Approximate values from a learned model for materials that may not exist (not first-principles results)

ML-r²SCAN+rVV10 predicts that Pb(001) deposited on rock salt-type TiN(110) (remark: this method failed a lab check) has a work of interfacial separation per unit area of 1.5 J m⁻².